Mo(110) on CaF2(110) (fluorite structure) by ML-r2SCAN+rVV10 with HSE06 band edges => n-type SBH 3.45 eV
BeAl2O4(101)/CuAu(101) interface by ML-r2SCAN+rVV10 with HSE06 band edges => n-type SBH 4.99 eV
quartz-type GeO2(0001)/Nb(110) interface by ML-r2SCAN+rVV10 with HSE06 band edges => n-type SBH 0.78 eV
Sb(0001) on BiOCl(001) (matlockite structure) by ML-r2SCAN+rVV10 with HSE06 band edges => n-type SBH 0.09 eV